Machine-learning estimates, not calculations

tetragonal Hf3Si2 (100) on a layered antiperovskite Na4OI2 (001) substrate was studied in surrogate r2SCAN+rVV10 (remark: this method failed a lab check: work of separation), where its separation work equals 0.51 J m-2. fluorite-type PtIn2 (111) on a hexagonal SrP (10-10) substrate was studied in surrogate r2SCAN+rVV10 (remark: this method failed a lab check: work of separation), where its separation work equals 1.38 J m-2. Within surrogate r2SCAN+rVV10, hexagonal Nb2GaC (0001) on a hexagonal Pd2Si (0001) substrate is found to have a separation work of 4.32 J m-2. chalcopyrite-type CuPN2 (110) on a trigonal Er2O2Se (0001) substrate was studied in surrogate r2SCAN+rVV10, where its separation work equals 1.63 J m-2. D03 Fe3Al (100) on a cubic InP (100) substrate was studied in surrogate r2SCAN+rVV10 (remark: this method failed a lab check: work of separation), where its separation work equals 3.07 J m-2. cubic CdS (100) on a cubic LaP (100) substrate was studied in surrogate r2SCAN+rVV10, where its separation work equals 1.2 J m-2. Within surrogate r2SCAN+rVV10, monoclinic BiO2 (100) on a monoclinic AlNbO4 (20-1) substrate is found to have a separation work of 0.65 J m-2. RuAl(110) on B-ended ReB2(0001) (rhenium diboride structure) was studied in surrogate r2SCAN+rVV10 (remark: this method has passed no lab check, and failed one on pairs that react), where its ideal work of separation (W_sep) equals 3.74 J m-2. α2-Ti3Al (10-10) on a SiC (110) (F-43m) substrate was studied in surrogate r2SCAN+rVV10 (remark: this method failed a lab check: work of separation), where its separation work equals 3.94 J m-2. Cu(111) on CaTiO3(100) (orthorhombic perovskite structure) was studied in surrogate r2SCAN+rVV10 (remark: this method failed a lab check: a work of adhesion's change between two substrates), where its ideal work of separation (W_sep) equals 0.89 J m-2. P63/mmc Hf2S(0001) on R-3m PdCoO2(0001) was studied in surrogate r2SCAN+rVV10, where its separation work equals 6.19 J m-2. Within surrogate r2SCAN+rVV10, cubic HoTl (111) on a hexagonal Ta4AlC3 (0001) substrate is found to have a separation work of 3.2 J m-2.